Machine-learning estimates, not calculations

estimated HSE06 predicts that one Na atom in an interstitial position and P on the Si sublattice side by side in 4H-SiC (remark: shallow levels aren't counted) has a ε(+2/0) referenced to the valence band edge of 2.74 eV.